Estimated by a model fitted to DFT

ML-HSE06 predicts that a nearest-neighbor pair of Sn on the Al site and substitutional Si on the Al sublattice in alpha-Al2O3 in R-3c has a stabilization energy of the pair in Si_Al(+1) + Sn_Al(+1) → Si_Al–Sn_Al(+2) of -0.4 eV.

ML-HSE06 gives a single Li interstitial directly beside a single F interstitial in wurtzite ZnO in P63mc a charge-neutral pair binding energy of 2.77 eV.

ML-HSE06 predicts that As at a site normally held by Si with a single Si vacancy as its nearest neighbour in β-Si3N4 has a binding energy (positive if they attract) (As_Si(+1) + v_Si(-4) → As_Si–v_Si(-3)) of 2.82 eV.

surrogate HSE06 gives the Se_O-Ta_In complex in bixbyite In2O3 in Ia-3 a complex binding energy for total charge +2 of -0.05 eV.

surrogate HSE06 gives Ti on the Hf site paired with a Cu atom at an interstitial site in monoclinic HfO2 a binding energy (positive if they attract) (Ti_Hf(0) + Cu_i(+3) → Ti_Hf–Cu_i(+3)) of 0.52 eV.

ML-estimated HSE06 gives one Ba atom in place of a host Zr atom in the first coordination shell of one C atom in an interstitial position in monoclinic ZrO2 an energy released by the reaction Ba_Zr(-2) + C_i(+4) → Ba_Zr–C_i(+2) of 2.35 eV.

surrogate HSE06 predicts that a substitutional germanium impurity neighboring a substitutional vanadium impurity in diamond (C) has an association energy (Ge(C)^{0} + vanadium(C)^{1+} -> (Ge(C)–vanadium(C))^{1+}, energy cost of separating the pair) of -0.8 eV.

estimated HSE06 predicts that interstitial O as a nearest neighbour of one F atom in an interstitial position in zinc-blende CdTe has a binding energy at E_F = the valence band's top of 0.32 eV.

ML-HSE06 predicts that Y on Al's site next to interstitial Na in wurtzite AlN has a binding energy evaluated at mid-gap of 0.19 eV.

ML-HSE06 gives a complex of F at an O site and I replacing an O atom in α-quartz SiO2 a charge-neutral pair binding energy of 3.49 eV.

ML-estimated HSE06 gives F on As's site next to Sr on In's site in CuAu-I ordered InGaAs2 (an ordered alloy) a fixed-charge binding energy for F_As(+2) + Sr_In(-1) → F_As–Sr_In(+1) of 1.54 eV.

ML-predicted HSE06 gives a nearest-neighbor pair of a Co_i interstitial and bromine on the silicon site in silicon a binding energy for Br_Si(+1) + Co_i(+1) → Br_Si–Co_i(+2) of 0.15 eV.

surrogate HSE06 gives a Mo_Y substitution next to a Ni atom at an interstitial site in bixbyite Y2O3 a binding energy (positive if they attract) (Mo_Y(-2) + Ni_i(-1) → Mo_Y–Ni_i(-3)) of 1.02 eV.

ML-HSE06 predicts that a complex of Sn replacing a C atom and the Si vacancy in 4H-SiC in P63mc has a neutral binding energy of 4.47 eV.

ML-predicted HSE06 predicts that a single Li interstitial and an interstitial Ga atom on neighbouring sites in wurtzite GaN in P63mc has a binding energy for E_F pinned at the valence band's top of -1.02 eV.

surrogate HSE06 gives the Sn_Al-H_i pair in rhombohedral LaAlO3 a binding energy (positive if they attract) (Fermi level at mid-gap) of -0.07 eV.

estimated HSE06 predicts that a nearest-neighbor pair of a Ge atom occupying a Ga site and F at a P site in zinc-blende GaP has a binding energy associated with F_P(-2) + Ge_Ga(+1) → F_P–Ge_Ga(-1) of 1.64 eV.

ML-HSE06 predicts that a complex of Ga in place of one Sc atom and O substituting for Sc in cubic Sc2O3 in Ia-3 has an energy gain upon Ga_Sc(0) + O_Sc(-5) → Ga_Sc–O_Sc(-5) of 0.53 eV.

ML-estimated HSE06 gives a complex of interstitial N and Re substituting for W at nearest-neighbour separation in bulk 2H-WSe2 an energy gain upon Re_W(+1) + N_i(+1) → Re_W–N_i(+2) of -0.17 eV.

ML-predicted HSE06 gives Ti replacing a Ge atom paired with a Cl_i interstitial in rutile GeO2 in P42/mnm a neutral complex dissociation energy of 0.38 eV.

ML-HSE06 predicts that the nearest-neighbour configuration of interstitial H and interstitial K in α-SnO has a binding energy (positive if they attract) (Fermi level at the valence band's top) of -0.05 eV.

estimated HSE06 gives a nearest-neighbor pair of an extra, interstitial Fe atom and an Al_La substitution in hexagonal La2O3 an energy lowering upon pairing, Al_La(-1) + Fe_i(-1) → Al_La–Fe_i(-2) of 0.7 eV.

ML-estimated HSE06 gives an extra Cu atom between lattice sites and a single Cr interstitial side by side in HfZrO4 in Pc (an ordered alloy) a reaction energy gain for Cr_i(0) + Cu_i(-1) → Cr_i–Cu_i(-1) of 0.79 eV.

ML-predicted HSE06 gives Ga on Zn's site next to In on Ga's site in InGaZnO4 in P2/m (an ordered alloy) a pair binding energy at total charge +1 of 0.04 eV.